At the ML-r2SCAN+U level, rhombohedral Mg1 Ni1 O8 Y4 (R3m) shows a minimum lattice thermal conductivity of 1.30 W/(m K).
According to ML-DFT (r2SCAN), cubic Ge1 Pd6 Pt1 (Fm3̄m) (remark: probably metallic, and in good metals electrons carry most of the heat) has a minimum lattice thermal conductivity of 0.746 W/(m K).
According to ML-DFT (r2SCAN), trigonal Hf1 N3 Ti2 (P3̄m1) (remark: probably metallic, and in good metals electrons carry most of the heat) has a minimum lattice thermal conductivity of 2.03 W/(m K).
At the ML-DFT (r2SCAN) level, hexagonal Ga1 Ge2 Ru3 Sc3 (P6̄2m) (remark: probably metallic, and in good metals electrons carry most of the heat) shows a minimum lattice thermal conductivity of 1.11 W/(m K).
At the ML-r2SCAN+rVV10 level, ScZnSbS (R-3m) shows a minimum lattice thermal conductivity of 0.594 W/(m K).
According to ML-DFT (r2SCAN), SiNa3O6 (Cmmm) has a minimum lattice thermal conductivity of 1.36 W/(m K).
At the ML-DFT (r2SCAN) level, Zr(Ga2O4)(OH)2 (C2/c) shows a minimum lattice thermal conductivity of 1.63 W/(m K).
According to ML-DFT (r2SCAN), trigonal Ca1 Ni1 O8 Si2 Sr2 (P3̄m1) has a minimum lattice thermal conductivity of 1.51 W/(m K).
According to ML-DFT (r2SCAN), tetragonal Ca1 Pb2 Zn2 (P4/nmm) (remark: probably metallic, and in good metals electrons carry most of the heat) has a minimum lattice thermal conductivity of 0.367 W/(m K).
According to ML-DFT (r2SCAN), Si3Ti (Pm-3m) (remark: probably metallic, and in good metals electrons carry most of the heat) has a minimum lattice thermal conductivity of 1.60 W/(m K).
At the ML-DFT (r2SCAN) level, orthorhombic Au5 Fe3 (Pmmn) (remark: probably metallic, and in good metals electrons carry most of the heat) shows a minimum lattice thermal conductivity of 0.559 W/(m K).
According to ML-DFT (r2SCAN), Sr8Ni2Pt (C2/m) (remark: probably metallic, and in good metals electrons carry most of the heat) has a minimum lattice thermal conductivity of 0.282 W/(m K).
According to ML-DFT (r2SCAN), orthorhombic Fe1 Ni2 Si3 (Pnma) (remark: probably metallic, and in good metals electrons carry most of the heat) has a minimum lattice thermal conductivity of 1.65 W/(m K).
According to ML-r2SCAN+rVV10, cubic Cl3 P1 Sr3 (Pm3̄m) has a minimum lattice thermal conductivity of 0.596 W/(m K).
According to ML-r2SCAN+rVV10, Bi2InTe3 (C2/m) (remark: probably metallic, and in good metals electrons carry most of the heat) has a minimum lattice thermal conductivity of 0.272 W/(m K).
According to ML-DFT (r2SCAN), tetragonal Au1 Mo1 Pd6 (P4/mmm) (remark: probably metallic, and in good metals electrons carry most of the heat) has a minimum lattice thermal conductivity of 0.88 W/(m K).
At the ML-DFT (r2SCAN) level, rhombohedral Ga1 In1 Te3 (R3c) shows a minimum lattice thermal conductivity of 0.324 W/(m K).
According to ML-DFT (r2SCAN), monoclinic Bi8 Ir1 Nb2 (C2/m) (remark: probably metallic, and in good metals electrons carry most of the heat) has a minimum lattice thermal conductivity of 0.314 W/(m K).
At the ML-DFT (r2SCAN) level, monoclinic O6 U1 W1 (P2₁/c) shows a minimum lattice thermal conductivity of 0.666 W/(m K).
According to ML-r2SCAN+rVV10, Zr3Te4Se2 (C2/m) (remark: probably metallic, and in good metals electrons carry most of the heat) has a minimum lattice thermal conductivity of 0.391 W/(m K).
At the ML-DFT (r2SCAN) level, BaAuIn2Ga (I4mm) (remark: probably metallic, and in good metals electrons carry most of the heat) shows a minimum lattice thermal conductivity of 0.454 W/(m K).
At the ML-DFT (r2SCAN) level, BaSrGa2Al2 (P4mm) (remark: probably metallic, and in good metals electrons carry most of the heat) shows a minimum lattice thermal conductivity of 0.546 W/(m K).
At the ML-r2SCAN+U level, orthorhombic Cr1 O7 Sb1 Sc2 (Imma) shows a minimum lattice thermal conductivity of 1.99 W/(m K).
According to ML-DFT (r2SCAN), tetragonal Mn1 Nb6 Ni2 Rh3 Te12 (I4mm) (remark: probably metallic, and in good metals electrons carry most of the heat) has a minimum lattice thermal conductivity of 0.528 W/(m K).